Estimated by a model fitted to DFT

Crystal	System	Method	Remark	Ε(-2/-3) measured down from the conduction band edge [eV]
baddeleyite-type HfO2	one Cu atom in an interstitial position immediately neighbouring the Ti-on-Hf substitution	estimated HSE06	shallow levels aren't counted	0.03